Rough figures, taken from calculations and perturbed at random

According to approximate HSE06, Mg on Hf's site next to Sc on Hf's site in monoclinic HfO2 has a binding energy for Mg_Hf(0) + Sc_Hf(-1) → Mg_Hf–Sc_Hf(-1) of 0.34 eV. According to approximate HSE06, the Na-on-Zn substitution immediately neighbouring H at an interstitial site in zinc-blende ZnS (space group F-43m) has a neutral binding energy of 3.15 eV. At the approximate HSE06 level, a single Ca vacancy next to the O_F substitutional defect in fluorite CaF2 (remark: O_F–v_Ca can rearrange into a lower defect; the host may rearrange around O_F(+1); the host may rearrange around v_Ca(+1); a lower state of v_Ca(+1) may be missing) shows a binding energy (positive if they attract) (O_F(+1) + v_Ca(+1) → O_F–v_Ca(+2)) of 2.81 eV. According to approximate HSE06, a single Ca atom replacing Y and a single Zr atom replacing Y on neighbouring sites in bixbyite Y2O3 has a binding energy of the pair in charge state 0 of 0.09 eV. According to approximate HSE06, the O_P-V_In complex in zinc-blende InP (remark: O_P–v_In can rearrange into a lower defect; v_In can rearrange into a lower defect) has a binding energy (positive if they attract) (O_P(+1) + v_In(-3) → O_P–v_In(-2)) of 2.08 eV. At the approximate HSE06 level, the nearest-neighbour pair of a vacancy left by a missing B atom and the Be_B substitutional defect in BN (space group F-43m) (remark: Be_B–v_B can rearrange into a lower defect) shows a binding energy with the Fermi level at the valence band's top of 0.53 eV. According to approximate HSE06, the first-neighbour pair formed by substitutional Ca on the Ga site and Fe substituting for Ga in monoclinic Ga2O3 has a binding energy (positive if they attract) (Fermi level at mid-gap) of 0.13 eV. According to approximate HSE06, Hf on Si's site next to Hf on Si's site in β-Si3N4 has a neutral binding energy of -0.37 eV. At the approximate HSE06 level, the Ge_La-N_O pair in hexagonal La2O3 (remark: Ge_La–N_O(+8) may not be converged; the host may rearrange around N_O(+7); N_O(+7) may not be converged) shows a binding energy (positive if they attract) (Fermi level at the host's own trapped hole's level) of 0.75 eV. At the approximate HSE06 level, the nearest-neighbour configuration of C at an interstitial site and one S atom in place of a host C atom in 4H-SiC (remark: S_C–C_i(0) has rearranged away from the named sites) shows a binding energy (Fermi level at mid-gap) of 0.67 eV. According to approximate HSE06, the Te-on-As substitution in the first coordination shell of an empty Al lattice site in zinc-blende AlAs (remark: v_Al can rearrange into a lower defect) has an energy gain upon Te_As(+1) + v_Al(0) → Te_As–v_Al(+1) of 0.75 eV. According to approximate HSE06, P at a site normally held by S adjacent to one Cl atom in place of a host S atom in bulk 2H-MoS2 has a neutral complex dissociation energy of 1.41 eV. According to approximate HSE06, the 1NN complex of a single Zr atom replacing In with substitutional Sn on the In site in c-In2O3 has a binding energy of the neutral pair of -0.51 eV. According to approximate HSE06, a vacancy left by a missing O atom next to a vacant Zr site in HfZrO4 (space group Pc) (an ordered alloy) (remark: the host may rearrange around v_O–v_Zr(0); v_Zr(0) can rearrange into a lower defect; the host may rearrange around v_Zr(0); v_Zr can rearrange into a lower defect) has a binding energy, neutral complex from neutral partners of 6.29 eV. According to approximate HSE06, Mg substituting for Al directly beside a single O vacancy in rhombohedral LaAlO3 has a fixed-charge binding energy (q = -1) of -0.21 eV. According to approximate HSE06, zinc substituting for gallium beside substitutional tungsten on the indium sublattice in InGaZnO4 (space group P2/m) (an ordered alloy) has a pair binding energy at total charge 0 of 0.43 eV. According to approximate HSE06, F on O's site next to N on O's site in orthorhombic Si2N2O has an association energy for F_O(+1) + N_O(0) → F_O–N_O(+1) of 0.16 eV. At the approximate HSE06 level, one H atom in an interstitial position paired with a single O vacancy at nearest-neighbour distance in anatase TiO2 (remark: the atom fills the vacancy) shows a binding energy with pair and constituents neutral of 0.59 eV. According to approximate HSE06, the Mg_Zn substitutional defect immediately neighbouring the F_O substitutional defect in wurtzite ZnO has a binding energy (positive if they attract) (F_O(+1) + Mg_Zn(0) → F_O–Mg_Zn(+1)) of 0.07 eV. At the approximate HSE06 level, the In_Ga-In_Ga pair in zinc-blende GaAs shows an equilibrium binding energy at the valence band's top of -0.31 eV. At the approximate HSE06 level, a Ga_Zr substitution next to a F_i interstitial in monoclinic ZrO2 (remark: F_i can rearrange into a lower defect) shows a binding energy evaluated at mid-gap of -0.14 eV. At the approximate HSE06 level, indium in place of one gallium atom paired with phosphorus on the nitrogen site in wurtzite GaN (space group P63mc) shows a binding energy (positive if they attract) (In_Ga(0) + P_N(+1) → In_Ga–P_N(+1)) of -0.28 eV. According to approximate HSE06, Sb substituting for Si as a nearest neighbour of the Zn-on-Si substitution in silicon has a charge-neutral pair binding energy of 1.68 eV. According to approximate HSE06, a complex of substitutional Y on the Al site and Mg substituting for Al at nearest-neighbour separation in α-Al2O3 has a binding energy (positive if they attract) (Mg_Al(0) + Y_Al(+1) → Mg_Al–Y_Al(+1)) of 0.32 eV.